These calculated values have been blurred a little, so none is exact

* wurtzite GaN, vacant N site adjacent to a Ge substitutional on Ga: approximate HSE06 transition level above valence band (+1/0) 2.29 eV
* monoclinic HfO2 (P21/c), Ti on Hf's site next to interstitial O: approximate HSE06 transition level above valence band (-3/-4) 5.61 eV
* bixbyite O3Sc2, N substitutional on O adjacent to a N substitutional on O: approximate HSE06 transition level above valence band (+3/+2) 2.27 eV
* 4H-CSi, vacant C site adjacent to a Ge substitutional on Si: approximate HSE06 transition level above valence band (-1/-2) 2.75 eV